{"compound": "NaBa3BiO6", "space_group": "R-3c", "method": "ML-r2SCAN+U", "shear modulus μ [GPa]": 42.0}